Machine-learning estimates, not calculations

diamond cubic elemental silicon, Co interstitial adjacent to the Cr interstitial; estimated HSE06; binding energy of the complex ((Co_i–Cr_i)²⁺ formed from Co_i⁺ + Cr_i⁺, positive = bound): -0.09 eV